Values estimated by a neural network for known or invented materials (not simulated directly).

* BaSnO3/LaLuO3 interface, strained to PbHf0.25Sn0.75O3 (001): an ML model of a dielectric-dependent hybrid + spin-orbit coupling (remark: this method failed a lab check) ΔE_c (LaLuO3 relative to BaSnO3) 3.9 eV
* LaScO3/BaSn0.25Ti0.75O3 interface, strained to SrTiO3 (001): an ML model of a dielectric-dependent hybrid + spin-orbit coupling (remark: this method failed a lab check) ΔE_c (BaSn0.25Ti0.75O3 relative to LaScO3) -2.8 eV
* β-Al1.5In0.5O3/β-AlGaO3 on β-Al1.25In0.5Ga0.25O3(010): an ML model of a dielectric-dependent hybrid + spin-orbit coupling (remark: this method failed a lab check) ΔE_c (β-AlGaO3 relative to β-Al1.5In0.5O3) 0.3 eV
* β-(Al0.625Ga0.375)2O3/β-(Al0.75In0.25)2O3 interface, strained to β-Al0.5Ga1.5O3 (010): an ML model of a dielectric-dependent hybrid + spin-orbit coupling (remark: this method failed a lab check) ΔE_c (β-Al1.5In0.5O3 relative to β-Al1.25Ga0.75O3) -0.6 eV
* CaSnO3/CaZr0.5Sn0.5O3 interface, strained to KNbO3 (001): an ML model of a dielectric-dependent hybrid + spin-orbit coupling (remark: this method failed a lab check) ΔE_c (CaZr0.5Sn0.5O3 relative to CaSnO3) 2.0 eV
* SrZrO3/Ba0.5Ca0.5TiO3 interface, strained to NaTaO3 (001): an ML model of a dielectric-dependent hybrid + spin-orbit coupling (remark: this method failed a lab check) ΔE_c (Ba0.5Ca0.5TiO3 relative to SrZrO3) -1.8 eV
* LaAl0.25Lu0.75O3/Sr0.5Pb0.5Sn0.75Ge0.25O3 interface, strained to NaTa0.5Sb0.5O3 (001): an ML model of a dielectric-dependent hybrid + spin-orbit coupling (remark: this method failed a lab check) ΔE_c (Sr0.5Pb0.5Sn0.75Ge0.25O3 relative to LaAl0.25Lu0.75O3) -3.4 eV
* β-(In0.125Ga0.875)2O3/β-(Al0.75Ga0.25)2O3 interface, strained to β-Al0.75In0.5Ga0.75O3 (−201): an ML model of a dielectric-dependent hybrid + spin-orbit coupling (remark: this method failed a lab check) ΔE_c (β-Al1.5Ga0.5O3 relative to β-In0.25Ga1.75O3) 1.1 eV
* LaAl0.5In0.5O3/CaZrO3 interface, strained to SrSn0.5Ti0.5O3 (001): an ML model of a dielectric-dependent hybrid + spin-orbit coupling (remark: this method failed a lab check) ΔE_c (CaZrO3 relative to LaAl0.5In0.5O3) -0.5 eV
* KTaO3/BiInO3 on GdScO3(001): an ML model of a dielectric-dependent hybrid + spin-orbit coupling (remark: this method failed a lab check) ΔE_c (BiInO3 relative to KTaO3) 0.7 eV
* SrHfO3/BaZr0.5Sn0.5O3 interface, strained to SrSnO3 (001): an ML model of a dielectric-dependent hybrid + spin-orbit coupling (remark: this method failed a lab check) ΔE_c (BaZr0.5Sn0.5O3 relative to SrHfO3) 0.3 eV
* NaTa0.25Sb0.75O3/BaTiO3 on K0.5Ag0.5NbO3(001): an ML model of a dielectric-dependent hybrid + spin-orbit coupling (remark: this method failed a lab check) ΔE_c (BaTiO3 relative to NaTa0.25Sb0.75O3) 0.2 eV